Estimated by a model fitted to DFT

surrogate HSE06 run on alpha-Al2O3, Ba substituting for Al paired with an I atom occupying an O site (remark: shallow levels aren't counted) finished: thermodynamic +1/0 level above the valence band = 1.74 eV